# Properties predicted by machine learning for known or invented materials (not first-principles results)

crystal & method & remark & hole barrier from the first layer into the second [eV] \\
\hline
K$_{x}$Ag$_{1-x}$NbO$_{3}$ (x = 0.5)–SrHf$_{x}$Ti$_{1-x}$O$_{3}$ (x = 0.25) heterointerface grown on GdScO$_{3}$(001) & an ML model of a dielectric-dependent hybrid with spin–orbit coupling & this method failed a lab check & 0.4 \\